Output of a DFT surrogate for possibly hypothetical materials (not simulated directly):

formula & symmetry & method & electronic DOS g(E$_{F}$) [per eV per atom] \\
\hline
Mg8In3Ga2 & Cmmm & ML-r²SCAN & 0.30 \\
cubic Ti$_{4}$CN$_{3}$ & Pm-3m, No. 221 & ML-LDA & 0.36 \\
orthorhombic LiSrSi$_{2}$ & Pnma, No. 62 & ML-r²SCAN+rVV10 & 0.25 \\
orthorhombic Ca$_{2}$Pt$_{2}$Ga & Immm, No. 71 & ML-r²SCAN & 0.38 \\